Machine-learning estimates, not calculations

Formula & Theory & Remark & Result \\
\hline
Na(110) on Zr-ended Zr2SnC(0001) (211 MAX structure) & estimated r2SCAN+rVV10 & this method has passed no lab check, and failed one on pairs that react & ideal work of separation (W$_{sep}$) 1.26 J/m² \\
body-centered cubic Li(100)/rhombohedral BaSiF$_{6}$(10$\bar{1}$0) interface & estimated r2SCAN+rVV10 & this method failed a lab check: work of separation & separation work 0.62 J/m² \\
cubic LaTe(100)/hexagonal InGaO$_{3}$(10$\bar{1}$2) interface & estimated r2SCAN+rVV10 & this method failed a lab check: work of separation & separation work 2.47 J/m² \\
inverse perovskite Ti$_{3}$AlN(110)/tetragonal La$_{2}$O$_{2}$Te(103) interface & estimated r2SCAN+rVV10 & this method failed a lab check: work of separation & separation work 1.88 J/m² \\
HfO$_{2}$(001) [Pbca]/cubic RbI(100) interface & estimated r2SCAN+rVV10 & - & separation work 0.48 J/m² \\
I-42d AgGaSe2(101) on R-3m CsICl2(10-11) & estimated r2SCAN+rVV10 & - & separation work 0.49 J/m² \\
CsCl-type ErMg(110)/tetragonal Pt$_{2}$Si(100) interface & estimated r2SCAN+rVV10 & - & separation work 3.63 J/m² \\
Pm-3n Mo3Ge(100) on R-3m CdCN2(11-20) & estimated r2SCAN+rVV10 & this method failed a lab check: work of separation & separation work 1.65 J/m² \\
fcc Cu(111)/cubic SnTe(110) interface & estimated r2SCAN+rVV10 & this method failed a lab check: work of separation & separation work 1.41 J/m² \\
rhombohedral Bi$_{2}$Te$_{3}$(0001)/NaCl-type KH(110) interface & estimated r2SCAN+rVV10 & - & separation work 0.31 J/m² \\
P-3m1 Ta2C(0001) on P-43m Cu3VSe4(110) & estimated r2SCAN+rVV10 & this method failed a lab check: work of separation & separation work 2.02 J/m² \\
tetragonal Ba$_{2}$CaWO$_{6}$(001)/SiC(100) [F$\bar{4}$3m] interface & estimated r2SCAN+rVV10 & - & separation work 3.33 J/m² \\
monoclinic Ag$_{2}$ZnSiO$_{4}$(010)/tetragonal PtS(101) interface & estimated r2SCAN+rVV10 & - & separation work 1.31 J/m² \\
rhombohedral B$_{13}$C$_{2}$(01$\bar{1}$2)/cubic Co$_{2}$MnGa(110) interface & estimated r2SCAN+rVV10 & - & separation work 3.8 J/m² \\
tetragonal Sn(101)/cubic LuS(100) interface & estimated r2SCAN+rVV10 & - & separation work 1.23 J/m² \\
tetragonal Ni$_{3}$P(100)/tetragonal K$_{2}$HgO$_{2}$(001) interface & estimated r2SCAN+rVV10 & this method failed a lab check: work of separation & separation work 0.5 J/m² \\
Os(0001)/Sr-terminated SrHfO$_{3}$(010) interface & estimated r2SCAN+rVV10 & this method failed a lab check: a work of adhesion's change between two substrates & ideal work of separation (W$_{sep}$) 0.93 J/m² \\
Fm-3m Cu(100) on I4/mmm SrGa4(101) & estimated r2SCAN+rVV10 & - & separation work 2.49 J/m² \\
trigonal Ti$_{3}$O(0001)/orthorhombic Ag$_{2}$SO$_{4}$(001) interface & estimated r2SCAN+rVV10 & this method failed a lab check: work of separation & separation work 3.24 J/m² \\
orthorhombic Ti$_{9}$Se$_{2}$(010)/D019 Ti$_{3}$Al(0001) interface & estimated r2SCAN+rVV10 & - & separation work 3.09 J/m² \\
Cu$_{3}$Au(111)/NbB(010) interface & estimated r2SCAN+rVV10 & this method has passed no lab check, and failed one on pairs that react & ideal work of separation (W$_{sep}$) 3.55 J/m² \\
TiN(001)/WO$_{3}$(001) interface & estimated r2SCAN+rVV10 & this method failed a lab check: a work of adhesion's change between two substrates & ideal work of separation (W$_{sep}$) 1.29 J/m² \\
orthorhombic Pd$_{7}$Se$_{4}$(100)/monoclinic HfZrO$_{4}$(001) [ferroelectric hafnia (100)] interface & estimated r2SCAN+rVV10 & this method failed a lab check: work of separation & separation work 1.04 J/m² \\
cubic Ir(111)/cubic LaPd$_{3}$(100) interface & estimated r2SCAN+rVV10 & - & separation work 3.6 J/m² \\
CuZn(110)/WO$_{3}$(001) interface & estimated r2SCAN+rVV10 & this method failed a lab check: a work of adhesion's change between two substrates & ideal work of separation (W$_{sep}$) 0.76 J/m² \\
ε-GaSe(0001)/hexagonal TlInS$_{2}$(0001) interface & estimated r2SCAN+rVV10 & - & separation work 0.21 J/m² \\
rhombohedral BaNiF$_{6}$(11$\bar{2}$0)/hexagonal WSe$_{2}$(0001) interface & estimated r2SCAN+rVV10 & - & separation work 0.36 J/m² \\
Ir(001) on B-ended MoB2(0001) (rhombohedral MoB2 structure) & estimated r2SCAN+rVV10 & this method has passed no lab check, and failed one on pairs that react & ideal work of separation (W$_{sep}$) 4.98 J/m² \\
cubic FeRh(110)/TiSi$_{2}$(010) [Fddd] interface & estimated r2SCAN+rVV10 & - & separation work 3.29 J/m² \\
cubic MgAu(110)/orthorhombic NiSi(001) interface & estimated r2SCAN+rVV10 & - & separation work 2.14 J/m² \\
orthorhombic Pt$_{2}$Ge$_{3}$(201)/calcium ferrite-type SrIn$_{2}$O$_{4}$(001) interface & estimated r2SCAN+rVV10 & this method failed a lab check: work of separation & separation work 1.74 J/m² \\
trigonal Pr$_{2}$O$_{2}$S(01$\bar{1}$1)/orthorhombic YCuS$_{2}$(100) interface & estimated r2SCAN+rVV10 & - & separation work 0.76 J/m² \\